| Compound | Symmetry | Method | Remark | Minimum lattice thermal conductivity [W/m·K] |
|---|---|---|---|---|
| Au2 Mg1 Ti1 Zn2 | #164 | ML-DFT (r2SCAN) | probably metallic, and in good metals electrons carry most of the heat | 0.680 |
| Mg2 O7 Ra1 Ti2 | #44 | ML-DFT (r2SCAN) | - | 1.38 |
| Ce1 Co2 Ni1 Zn2 | #162 | ML-DFT (r2SCAN) | probably metallic, and in good metals electrons carry most of the heat | 0.825 |
| Ba16O15Te | Im-3m | ML-DFT (r2SCAN) | - | 0.628 |